Estimates, from a fitted model

ML-estimated linear expansion coefficient [10⁻⁶/K]:
SH$_3$ 31
LaMg$_{0.61}$Cr$_{0.39}$O$_3$ 11
K3LiSeSO8 34
Al$_3$NaTe$_5$ 18
Os$_{0.86}$Pd$_{0.14}$ 5.5
Tm$_2$ErP$_3$ 10
Ba0.8Sr0.2Pd3O4 10
In$_2$TiO$_5$ 9